Surrogate-model predictions

With ML-predicted HSE06, we obtain for Coᵢ-Si_Hf in ordered Hf₀.₅Zr₀.₅O₂ (space group Pc) (an ordered alloy) (remark: shallow levels aren't counted) a charge-state transition level (4+/3+) referenced to the VBM of 0.81 eV.

With estimated HSE06, we obtain for Hf on W's site next to Hf on W's site in 2H-WSe2 (space group P63/mmc) a pairing energy ((Hf_W–Hf_W)³⁻ from Hf_W²⁻ + Hf_W⁻, energy cost of separating the pair) of -0.62 eV.